Surrogate-model predictions

* alpha-Al2O3, complex of W substituting for Al and Li occupying one Al site at nearest-neighbour separation: ML-estimated HSE06 (remark: shallow levels aren't counted) +2/+1 level below the conduction band minimum 7.86 eV